(Ba,Nd)Ox-inserted amorphous SiO2/HfO2 (inserted cations: 75% Ba, 25% Nd) was studied in ML-DFT-r2SCAN (remark: a learned potential made the glass; this method failed a lab check; the HfO2 is largely crystalline), where its threshold voltage shift equals -1.200 V.
amorphous SiO2/HfO2 with an oxide layer of 75% Ge and 25% Sc was studied in ML-DFT-r2SCAN (remark: a learned potential made the glass; this method failed a lab check; the HfO2 is largely crystalline), where its threshold voltage shift equals -0.074 V.
(Nb,Ti)Ox-inserted amorphous SiO2/HfO2 (inserted cations: 75% Nb, 25% Ti) was studied in ML-DFT-r2SCAN (remark: a learned potential made the glass; this method failed a lab check; the HfO2 is largely crystalline), where its threshold voltage shift equals -0.199 V.
(P,Nb)Ox-inserted amorphous SiO2/HfO2 (inserted cations: 75% P, 25% Nb) was studied in ML-DFT-r2SCAN (remark: a learned potential made the glass; this method failed a lab check; the HfO2 is largely crystalline), where its threshold voltage shift equals -0.473 V.
Within ML-DFT-r2SCAN, (Ra,Ti)Ox-inserted amorphous SiO2/HfO2 (inserted cations: 75% Ra, 25% Ti) (remark: a learned potential made the glass; this method failed a lab check; the HfO2 is largely crystalline) is found to have a threshold voltage shift of -0.930 V.
Within ML-DFT-r2SCAN, (Sr,La)Ox-inserted amorphous SiO2/HfO2 (inserted cations: 75% Sr, 25% La) (remark: a learned potential made the glass; this method failed a lab check; the HfO2 is largely crystalline) is found to have a threshold voltage shift of -1.059 V.
Within ML-DFT-r2SCAN, HfO_x-inserted amorphous SiO2/HfO2 at a cation dose of 3.6×10¹⁴ cm⁻² (remark: a learned potential made the glass; this method failed a lab check; the HfO2 is largely crystalline) is found to have a threshold voltage shift of -0.171 V.
(Rb,Ti)Ox-inserted amorphous SiO2/HfO2 (inserted cations: 50% Rb, 50% Ti) was studied in ML-DFT-r2SCAN (remark: a learned potential made the glass; this method failed a lab check; the HfO2 is largely crystalline), where its threshold voltage shift equals -1.126 V.
CeO_x-inserted amorphous SiO2/HfO2 at a cation dose of 10.9×10¹⁴ cm⁻² was studied in ML-DFT-r2SCAN (remark: a learned potential made the glass; this method failed a lab check; the HfO2 is largely crystalline), where its threshold voltage shift equals -0.486 V.
Within ML-DFT-r2SCAN, amorphous SiO2/HfO2 with an oxide layer of 75% Sm and 25% B (remark: a learned potential made the glass; this method failed a lab check; the HfO2 is largely crystalline) is found to have a threshold voltage shift of -0.404 V.
(C,Ti)Ox-inserted amorphous SiO2/HfO2 (inserted cations: 75% C, 25% Ti) was studied in ML-DFT-r2SCAN (remark: a learned potential made the glass; this method failed a lab check; the HfO2 is largely crystalline), where its threshold voltage shift equals -0.407 V.
Within ML-DFT-r2SCAN, (Bi,La)Ox-inserted amorphous SiO2/HfO2 (inserted cations: 75% Bi, 25% La) (remark: a learned potential made the glass; this method failed a lab check; the HfO2 is largely crystalline) is found to have a threshold voltage shift of -0.712 V.
amorphous SiO2/HfO2 with an oxide layer of 75% Sm and 25% Mg was studied in ML-DFT-r2SCAN (remark: a learned potential made the glass; this method failed a lab check; the HfO2 is largely crystalline), where its threshold voltage shift equals -0.477 V.
(Li,P)Ox-inserted amorphous SiO2/HfO2 (inserted cations: 50% Li, 50% P) was studied in ML-DFT-r2SCAN (remark: a learned potential made the glass; this method failed a lab check; the HfO2 is largely crystalline), where its threshold voltage shift equals -0.735 V.
RaO_x-inserted amorphous SiO2/HfO2 was studied in ML-DFT-r2SCAN (remark: a learned potential made the glass; this method failed a lab check; the HfO2 is largely crystalline), where its threshold voltage shift equals -1.120 V.
(Nd,Eu)Ox-inserted amorphous SiO2/HfO2 (inserted cations: 50% Nd, 50% Eu) was studied in ML-DFT-r2SCAN (remark: a learned potential made the glass; this method failed a lab check; the HfO2 is largely crystalline), where its threshold voltage shift equals -0.503 V.
Within ML-DFT-r2SCAN, amorphous SiO2/HfO2 with an oxide layer of 75% Al and 25% B (remark: a learned potential made the glass; this method failed a lab check; the HfO2 is largely crystalline) is found to have a threshold voltage shift of 0.136 V.
amorphous SiO2/HfO2 with an oxide layer of 50% Ac and 50% Gd was studied in ML-DFT-r2SCAN (remark: a learned potential made the glass; this method failed a lab check; the HfO2 is largely crystalline), where its threshold voltage shift equals -0.547 V.
(Tb,Ce)Ox-inserted amorphous SiO2/HfO2 (inserted cations: 75% Tb, 25% Ce) was studied in ML-DFT-r2SCAN (remark: a learned potential made the glass; this method failed a lab check; the HfO2 is largely crystalline), where its threshold voltage shift equals -0.453 V.
Within ML-DFT-r2SCAN, (Ca,Zr)Ox-inserted amorphous SiO2/HfO2 (inserted cations: 75% Ca, 25% Zr) (remark: a learned potential made the glass; this method failed a lab check; the HfO2 is largely crystalline) is found to have a threshold voltage shift of -0.691 V.
Within ML-DFT-r2SCAN, (B,Eu)Ox-inserted amorphous SiO2/HfO2 (inserted cations: 50% B, 50% Eu) (remark: a learned potential made the glass; this method failed a lab check; the HfO2 is largely crystalline) is found to have a threshold voltage shift of -0.340 V.
Within ML-DFT-r2SCAN, (S,B)Ox-inserted amorphous SiO2/HfO2 (inserted cations: 50% S, 50% B) (remark: a learned potential made the glass; this method failed a lab check; the HfO2 is largely crystalline) is found to have a threshold voltage shift of -0.560 V.
Within ML-DFT-r2SCAN, (Rb,Sn)Ox-inserted amorphous SiO2/HfO2 (inserted cations: 75% Rb, 25% Sn) (remark: a learned potential made the glass; this method failed a lab check; the HfO2 is largely crystalline) is found to have a threshold voltage shift of -1.622 V.
amorphous SiO2/HfO2 with an oxide layer of 75% Cs and 25% Al was studied in ML-DFT-r2SCAN (remark: a learned potential made the glass; this method failed a lab check; the HfO2 is largely crystalline), where its threshold voltage shift equals -1.750 V.